Approximate values: calculated results with some random noise added.

Note that the approximate HSE06 metastable transition level ε(0/-1) measured down from the CBM for the (Al_Hf–F_O) defect complex in HfO₂ (Pca2₁) is about 0.4 eV.
Here the E_F − E_v at the interface for the Ba–AlN(0001̄) interface (remark: this method failed its lab check) is given by approximate r²SCAN with HSE06 band edges as 1.56 eV.
As for the (C_O–Sn_In) defect complex in bixbyite In₂O₃, the binding energy of the complex (> 0 is attractive) for neutral pair from neutral constituents with approximate HSE06 comes out at 0.22 eV.
The value we adopt for the approximate HSE06 + spin-orbit coupling ΔE_c (Si₀.₅₆₂₅Ge₀.₄₃₇₅ relative to Si) of the Si/Si₁₋ₓGeₓ (x = 0.4375) interface grown on Si(001) is about 0.18 eV.
Applied to Li on Mg's site next to a vacancy of O in MgO (Fm-3m), approximate HSE06 gives the binding energy of the complex (> 0 is attractive) for n-type limit, E_F = E_c as 0.28 eV.
The approximate r2SCAN result for the [0 1 0] migration barrier of the gold–vacancy pair moving on the nickel sublattice in orthorhombic NiSi is 2.09 eV.
Evaluating the binding energy of the complex (> 0 is attractive) for neutral pair from neutral constituents for the (Ga_Si–Coᵢ) defect complex in Si with approximate HSE06 gives 1.50 eV.
For a system consisting of O_i at the GaP/Si(001) heterointerface (1.69×10¹⁴ per cm²), the approximate r2SCAN E_seg (from bulk Si) is about -0.22 eV.
The short answer is that the approximate HSE06 binding energy of the complex (> 0 is attractive) for neutral pair from neutral constituents for the (C_N–Hᵢ) defect complex in AlN is 4.60 eV.
